Approximate values: calculated results with some random noise added.

What does approximate HSE06 hybrid DFT give for the partition energy (inside AlN less inside GaN) of Al- or Ga-site B at the AlN-on-GaN(0001) interface (2.85·10¹⁴ at./cm²)? about 0.06 eV.
[approximate r2SCAN+rVV10 with HSE06 band edges] The conduction offset (film less substrate) for the cubic CdS(100)/SnSe(010) (Cmcm) heterointerface is 0.2 eV.
For the binding energy (positive if they attract) (between neutral defects) of a boron dopant on a silicon site complexed with a phosphorus dopant on a silicon site in beta-Si3N4, approximate HSE06 hybrid DFT yields about 5.13 eV.
The migration barrier (within the (0 0 1) plane) for Ga migration by the interstitial mechanism in AlN (P63mc, wurtzite, charge +3), according to approximate HSE06 hybrid DFT, is about 1.8 eV.
In the approximate r2SCAN+rVV10 description of CsCl(110) covered by NbGe2(10-10) (remark: this method failed a lab check: work of separation), the work of separation is about 0.33 J/m².
Question: For the junction between GaAs and In0.5Al0.125Ga0.375P on GaAs(001), what is the electron barrier from the first layer into the second in approximate HSE06 + spin-orbit coupling? Answer: 0.28 eV.
For the vanadium–vacancy pair moving on the gold sublattice in cubic Au (Fm-3m, no. 225, fcc), we find the approximate r2SCAN meta-GGA top of the highest hop in which the guest moves to be about 0.8 eV.
With approximate r2SCAN+rVV10, the work of separation for Ga2Te5(100) covered by Ba2NF(0001) is 0.68 J/m².
Within approximate r2SCAN with HSE06 band edges, the hole barrier for a Be contact on O-terminated diamond(111) (remark: this method failed its lab check) comes to about 4.5 eV.
For an indium dopant on a hafnium site complexed with a strontium dopant on a hafnium site in monoclinic HfO2 (remark: the host may rearrange around In_Hf–Sr_Hf(+2)), the metastable transition level above valence band (+2/+1) at the approximate HSE06 hybrid DFT level of theory is 0.2 eV.
The approximate HSE06 hybrid DFT prediction for the segregation energy (from the interior of GaN) of selenium substituted for nitrogen at the interface of AlN grown on GaN(0001) (2.85·10¹⁴ at./cm²) is about 0.02 eV.
The value we adopt for the approximate dielectric-dependent hybrid + spin-orbit coupling electron barrier from the first layer into the second of the junction between CaZr0.25Hf0.75O3 and YScO3 on CaZr0.25Hf0.75O3(001) (remark: this method failed a lab check: barrier for electrons) is 0.41 eV.
